Compound & Symmetry & Method & Predicted band gap [eV] \\
\hline
hexagonal Rh12Ba2Sb7 & P-6, No. 174 & ML-DFT (r2SCAN) & 0.0 \\
Lu2W4O11 & P42mc & ML-DFT (r2SCAN) & 0.6 \\
Mg3In2Sn & Cmmm & ML-DFT (r2SCAN) & 0.0 \\
orthorhombic PtMnO3 & Pnma, No. 62 & ML-r2SCAN+U & 0.7 \\